# ML estimates for possibly hypothetical materials (not first-principles results)

| compound | symmetry | method | plasma frequency [eV] |
|---|---|---|---|
| AsSb11 | Cm | ML-r²SCAN+rVV10 | 2.09 |